Task: estimate the ML-r2SCAN with HSE06's shift result for amorphous Sb15Si69Se16 (remark: a learned potential made the glass; this method failed a lab check).
Answer: estimated band gap energy by the Tauc method 1.01 eV

Task: estimate the ML-r2SCAN with HSE06's shift result for a-BTiSiON (19 at.% B, 18.2 at.% Ti, 2.4 at.% Si, 42.3 at.% O and 18.1 at.% N) (remark: a learned potential made the glass; this method failed a lab check).
Answer: estimated band gap energy by the Tauc method 3.44 eV

Task: estimate the ML-r2SCAN with HSE06's shift result for a-Se-Ge-Te (38 at.% Ge and 23 at.% Te, balance Se) (remark: a learned potential made the glass; this method failed a lab check).
Answer: estimated band gap energy by the Tauc method 0.85 eV

Q: What does ML-r2SCAN with HSE06's shift give for a-Te-Ge-Se (25 at.% Ge and 12 at.% Se, balance Te) (remark: a learned potential made the glass; this method failed a lab check)?
A: The estimated band gap energy by the Tauc method is 0.68 eV.

Q: What does ML-r2SCAN with HSE06's shift give for amorphous Sc23Ge10Se67 (remark: a learned potential made the glass; this method failed a lab check)?
A: The estimated band gap energy by the Tauc method is 1.94 eV.

Q: What does ML-r2SCAN with HSE06's shift give for a-SiZnBON (32.6 at.% Si, 3.8 at.% Zn, 1.5 at.% B, 44.1 at.% O and 18 at.% N) (remark: a learned potential made the glass; this method failed a lab check)?
A: The estimated band gap energy by the Tauc method is 5.01 eV.

Q: What does ML-r2SCAN with HSE06's shift give for amorphous titanium hafnium tantalum oxide (Hf/(Ti+Hf+Ta) = 0.38, Ta/(Ti+Hf+Ta) = 0.13) (remark: a learned potential made the glass; this method failed a lab check)?
A: The estimated band gap energy by the Tauc method is 4.20 eV.

Task: estimate the ML-r2SCAN with HSE06's shift result for amorphous lanthanum titanium zirconium silicon oxide (La0.81Ti0.11Zr0.05Si0.03O1.595) (remark: a learned potential made the glass; this method failed a lab check).
Answer: estimated band gap energy by the Tauc method 4.74 eV